Properties predicted by machine learning for known or invented materials

Crystal & Space group & Case & Method & Result \\
\hline
Sr$_{3}$Ge$_{6}$O$_{9}$N$_{4}$ & #143 & at 300 K & ML-r2SCAN & frequency at 50% cumulative lattice thermal conductivity 46.5 1/cm \\
MgAgGe & #189 & - & ML-r2SCAN & reflectivity for light of wavelength 650 nm 50.1 % \\
BaNi2Nb2 & P21/c & (110) surface & ML-r2SCAN & mean of the two principal surface stresses (tension positive) 1.02 N/m \\
CsRb$_{2}$KF$_{4}$ & #70 & - & ML-r2SCAN & E$_{coh}$ 3.69 eV/atom \\